# A fitted model's guesses for known or invented materials (not calculations)

When Ba$_3$AgGa$_3$Ge$_2$ in P$\bar{6}$2m, No. 189 is calculated with ML-r²SCAN, the C$_{44}$ is 32 GPa.
We ran ML-r²SCAN shifted to the HSE06 gap on Cs$_3$ScF$_6$ in P2$_1$/c, No. 14 and found that its long-wavelength birefringence is 0.003.
We ran ML-r²SCAN+rVV10 with HSE06 band edges on Gd on Ag's site in AgHgPS4 in Pc (remark: further charges may be stable; 4f levels left out) and found that its (0/-) thermodynamic transition level below the conduction band edge is 0.2 eV.
We ran ML-r²SCAN on CoPtGe$_2$ in P2$_1$/m, No. 11 and found that its rms electron group velocity at E$_F$ is 6.1 ×10⁵ m/s.